# Output of a DFT surrogate for real and hypothetical materials

crystal, space group, case, functional, remark, result
P2/c ScTaO4(110) on Pnma BaI2(100), -, -, ML-r2SCAN+rVV10, this method failed a lab check, separation work 0.46 J/m²
glassy Al0.46Mg0.45Si0.09O1.32, -, -, an ML model of a learned potential, -, density 2.82 g cm⁻³
monoclinic La2SiO5(010) on a monoclinic Cu2GeS3(010) substrate, -, -, ML-r2SCAN+rVV10, this method failed a lab check, separation work 0.92 J/m²
TlNb4O5F, P4/mmm, -, "ML-r2SCAN, from the Fermi surface", -, mean free-carrier plasma frequency ω_pl 2.57 eV
tetragonal Ni2BeGa(1 0 0), "I4/mmm, #139", -, an ML model of the study of adsorption in HSE06+D4 (starting from r2SCAN's structures), -, OH adsorption energy (HSE06+D4) -1.02 eV
CsErP4O12, P21/c, -, ML-r2SCAN, -, compression modulus 48.1 GPa
crystalline Ag3IrN4 on amorphous Al2O3, -, -, ML-r2SCAN, a learned potential made the glass; this method failed a lab check, eWF 4.32 eV
"Al0.125Ga0.875P0.625Sb0.375/AlSb, pseudomorphic on InP(110)", -, -, ML-HSE06 with spin–orbit coupling, this method failed a lab check, CBM of the second layer relative to the first layer 0.17 eV
orthorhombic KCaN, "Pnma, #62", -, ML-r2SCAN, without LO-TO splitting, highest Γ-point phonon frequency 433 1/cm
tetragonal NdCdAsO, "P4/nmm, #129", -, ML-r2SCAN, -, effective mass of a hole (m*_h) 0.42 m_e
Ga2Ho4O9, C2/m, -, ML-r2SCAN, -, electronic contribution to the dielectric constant from r2SCAN 3.71
Al4SbAs3, P43212, -, ML-r2SCAN+rVV10, -, compression modulus 70 GPa
"Al0.25In0.75P/Al0.9375In0.0625As, pseudomorphic on InP(110)", -, -, ML-HSE06 with spin–orbit coupling, this method failed a lab check, VBM of the first layer relative to the second layer -0.16 eV
hexagonal Pt4InBiTe2(30-31), "P-6m2, #187", -, ML-r2SCAN, -, energy of adsorption of OH (r²SCAN meta-GGA) 0.37 eV
monoclinic Ag2CdSnTe2Se2, "C2, #5", "neutral Se vacancy, Se-rich conditions", ML-r2SCAN+rVV10, -, E_f 1.68 eV
CuSn2Bi3, Cmcm, (110) surface, ML-r2SCAN+rVV10, -, surface energy γ 0.46 J/m²